Surrogate-model predictions

ML-r²SCAN+rVV10 predicts that the orthorhombic Bi2SiO5(100)/tetragonal Sr2TiO4(001) interface has an interfacial work of separation of 1.5 J/m^2.
ML-r²SCAN+rVV10 predicts that Fm-3m Na2Te(110) on P21/c As2Se3(010) has an interfacial work of separation of 0.3 J/m^2.
ML-r²SCAN+rVV10 gives the monoclinic Ir4Si5(100)/cubic RuAl(111) interface an interfacial work of separation of 4.6 J/m^2.
ML-r²SCAN+rVV10 predicts that the Ti(0001)/CaTiO3(001) interface (remark: this method failed a lab check: a work of adhesion's change between two substrates) has an interfacial work of separation of 2.8 J/m^2.
ML-r²SCAN+rVV10 predicts that the cubic BaMoO3(111)/tetragonal Ti3Ge(101) interface has an interfacial work of separation of 3 J/m^2.
ML-r²SCAN+rVV10 predicts that the B1 KI(100)/trigonal Ge2As2Te5(0001) interface has an interfacial work of separation of 0.2 J/m^2.
ML-r²SCAN+rVV10 gives P6222 NbSi2(0001) on Pm-3m TlBr(110) (remark: this method failed a lab check: work of separation) an interfacial work of separation of 1 J/m^2.
ML-r²SCAN+rVV10 predicts that the rhombohedral TlBiTe2(01-12)/tetragonal GeO2(100) interface has an interfacial work of separation of 0.5 J/m^2.
ML-r²SCAN+rVV10 gives the RuAl(110)/WB(110) interface (remark: this method has passed no lab check, and failed one on pairs that react) an interfacial work of separation of 4 J/m^2.
ML-r²SCAN+rVV10 gives the CsCl-type ThTe(100)/cubic V3Sn(100) interface an interfacial work of separation of 3.3 J/m^2.
ML-r²SCAN+rVV10 predicts that the CsCl-type NdHg(111)/orthorhombic Mo2C(010) interface has an interfacial work of separation of 3.3 J/m^2.
ML-r²SCAN+rVV10 gives Pb(111) on Cu2O(111) (cuprite structure) (remark: this method failed a lab check: a work of adhesion's change between two substrates) an interfacial work of separation of 1.2 J/m^2.
ML-r²SCAN+rVV10 predicts that the tetragonal PdS(001)/cubic ZnSe2(100) interface has an interfacial work of separation of 0.7 J/m^2.
ML-r²SCAN+rVV10 predicts that Ni(001) on VSi-ended V3Si(001) (A15 structure) (remark: this method has passed no lab check, and failed one on pairs that react) has an interfacial work of separation of 4.9 J/m^2.
ML-r²SCAN+rVV10 predicts that the hexagonal MnBi(10-10)/orthorhombic Mo2C(101) interface has an interfacial work of separation of 2.6 J/m^2.
ML-r²SCAN+rVV10 predicts that the monoclinic Pt3Si(10-1)/cubic Laves phase ZrW2(110) interface has an interfacial work of separation of 5.7 J/m^2.
ML-r²SCAN+rVV10 predicts that the cubic BaF2(111)/trigonal Li2CeP2(0001) interface has an interfacial work of separation of 0.9 J/m^2.
ML-r²SCAN+rVV10 gives the rutile CoF2(100)/orthorhombic LaFeO3(100) interface an interfacial work of separation of 1.7 J/m^2.
ML-r²SCAN+rVV10 predicts that Fm-3m La(100) on Pnma SrTa2O6(100) (remark: this method failed a lab check: work of separation) has an interfacial work of separation of 1.6 J/m^2.
ML-r²SCAN+rVV10 predicts that the orthorhombic AuSn4(001)/monoclinic Sr2Ru3O10(100) interface has an interfacial work of separation of 1.4 J/m^2.
ML-r²SCAN+rVV10 gives the tetragonal InBi(001)/1T-PtTe2(0001) interface an interfacial work of separation of 0.4 J/m^2.
ML-r²SCAN+rVV10 gives the cubic NbN(100)/rhombohedral Zr3O(10-11) interface an interfacial work of separation of 2.7 J/m^2.
ML-r²SCAN+rVV10 gives the cubic MgAg(110)/monoclinic Sc2Si2O7(010) interface (remark: this method failed a lab check: work of separation) an interfacial work of separation of 1.1 J/m^2.
ML-r²SCAN+rVV10 gives the rhombohedral Bi(0001)/hexagonal Nd2O3(0001) interface (remark: this method failed a lab check: work of separation) an interfacial work of separation of 0.3 J/m^2.